Machine-learning estimates, not calculations

Within ML-r²SCAN+rVV10, NiAl(110) on C(001) (diamond structure) (remark: this method failed its lab check) is found to have a work of separation of 3.41 J/m².

the HfW2(111)/ZrRh3(111) interface was studied in ML-r²SCAN+rVV10, where its work of separation equals 5.54 J/m².

P4/mmm CoPt(100) on Pbam Bi2Al4O9(001) was studied in ML-r²SCAN+rVV10 (remark: this method failed a lab check: work of separation), where its work of separation equals 0.99 J/m².

Within ML-r²SCAN+rVV10, the orthorhombic CaSnO3(100)/Si3Ge(112) [diamond structure (110)] interface is found to have a work of separation of 2.43 J/m².

Within ML-r²SCAN+rVV10, CuAu(101) bonded to IrO2(101) (rutile structure) (remark: this method has passed no lab check, and failed one on pairs that react) is found to have a work of separation of 1.8 J/m².

Within ML-r²SCAN+rVV10, the ZrRh3(100)/MgF2(110) interface (remark: this method failed a lab check: work of separation) is found to have a work of separation of 0.9 J/m².

the hexagonal C(0001)/CdF2(110) interface was studied in ML-r²SCAN+rVV10 (remark: this method failed a lab check: work of separation), where its work of separation equals 0.32 J/m².

Within ML-r²SCAN+rVV10, the Nb3Au(100)/YB4(001) interface is found to have a work of separation of 4.75 J/m².